Rough figures, taken from calculations and perturbed at random

According to approximate DFT-HSE06, the S–Mg complex (S_{O}–Mg_{Hf}) in monoclinic hafnium oxide has a trap level E_t − E_v (0/2-) of 2.66 eV.
At the approximate DFT-HSE06 level, As on N's site next to Be on Ga's site in wurtzite GaN (P63mc) (remark: As_N–Be_Ga can rearrange into a lower defect) shows a binding energy for (As_{N}–Be_{Ga})⁻ formed from As_{N}⁰ + Be_{Ga}⁻ (positive = bound) of 0.18 eV.
At the approximate DFT-HSE06 level, the Zr–Hf complex (Zr_{Al}–Hf_{Al}) in alpha-alumina (R-3c) shows a binding energy for neutral defects (positive = bound) of 1.88 eV.
According to approximate DFT-HSE06, the vacancy–F complex (Vac_{Si}–F_{O}) in hafnon (hafnium silicate) (remark: F_O–v_Si can rearrange into a lower defect; v_Si(-4) may not be converged; v_Si can rearrange into a lower defect) has a binding energy for (F_{O}–Vac_{Si})³⁻ formed from F_{O}⁺ + Vac_{Si}⁴⁻ (positive = bound) of 3.19 eV.
At the approximate DFT-HSE06 level, Re on Mo's site next to interstitial H in 2H-MoS2 (P63/mmc) (remark: the donor level of Re_Mo is probably too deep) shows a binding energy for (Re_{Mo}–H_{i})²⁺ formed from Re_{Mo}⁺ + H_{i}⁺ (positive = bound) of -0.59 eV.
At the approximate DFT-HSE06 level, the Ti–N complex (Ti_{Ga}–N_{O}) in monoclinic gallium oxide (remark: N_O–Ti_Ga(+4) may not be converged) shows a binding energy for (N_{O}–Ti_{Ga})⁴⁺ formed from N_{O}³⁺ + Ti_{Ga}⁺ (positive = bound) of -1.4 eV.
According to approximate DFT-HSE06, Li hopping between interstitial positions in indium oxide (Ia-3) (bixbyite, singly positive) has a 3D migration energy barrier E_m of 0.11 eV.
At the approximate DFT-HSE06 level, the N–Mg complex (N_{O}–Mg_{Zr}) in monoclinic zirconia (P21/c) shows a binding energy for neutral defects (positive = bound) of 3.01 eV.
At the approximate DFT-r2SCAN level, Ag hopping between interstitial positions in silicon carbide (F-43m) (3C, singly positive) shows a 3D migration energy barrier E_m of 1.18 eV.
At the approximate DFT-r2SCAN level, vacancy-mediated Ge diffusion on the Si sublattice in silicon (net charge 0) shows a 3D migration energy barrier E_m of 0.49 eV.
According to approximate DFT-HSE06, the Sn–Ge complex (Sn_{C}–Ge_{C}) in diamond (carbon) (remark: Ge_C–Sn_C(+1) may not be converged) has a binding energy for (Ge_{C}–Sn_{C})⁺ formed from Ge_{C}⁰ + Sn_{C}⁰ + h⁺ (positive = bound) of -2.03 eV.
At the approximate DFT-HSE06 level, the vacancy–Ge complex (Vac_{N}–Ge_{Si}) in beta-silicon nitride (P63/m) shows a trap level E_t − E_v (2-/3-) of 5.2 eV.
According to approximate DFT-r2SCAN, Mo hopping between interstitial positions in germanium dioxide (P42/mnm) (rutile, net charge +5, unpaired electrons: 1) (remark: r2SCAN's barrier changed by +0.49 eV from the smaller supercell to the larger, so it may not be converged in the cell's size) has a migration barrier along [0 1 0] of 2.51 eV.
According to approximate DFT-HSE06, the Y–Y complex (Y_{La}–Y_{La}) in hexagonal lanthanum oxide has a trap level E_t − E_v (0/-) of 5.23 eV.
According to approximate DFT-r2SCAN, Ta migration by the interstitial mechanism in ZnS (F-43m) (zinc-blende, charge +4, unpaired electrons: 1) (remark: In r2SCAN a form with the displaced host atom further from the guest, or the host further rearranged, lies up to 0.2 eV below the lowest compact form) has a 3D migration energy barrier E_m of 1.46 eV.
At the approximate DFT-HSE06 level, the Zn–C complex (Zn_{Al}–C_{N}) in aluminum nitride shows a trap level E_t − E_v (0/-) of 0.95 eV.
At the approximate DFT-HSE06 level, substitutional Ga on the Sn site (Ga_{Sn}) in rutile tin dioxide (P42/mnm) shows a trap depth E_c − E_t (0/-) of 2.22 eV.
At the approximate DFT-HSE06 level, the Cu–S complex (Cu_{i}–S_{O}) in alpha-quartz silica (remark: S_O–Cu_i(+2) is lower with its parts further apart) shows a trap level E_t − E_v (2+/+) of 0.5 eV.
According to approximate DFT-HSE06, the Li–Cu complex (Li_{Zn}–Cu_{Zn}) in zinc oxide (remark: Li_Zn probably holds its hole too weakly here) has a binding energy for (Cu_{Zn}–Li_{Zn})⁰ formed from Cu_{Zn}⁺ + Li_{Zn}⁻ (positive = bound) of 0.46 eV.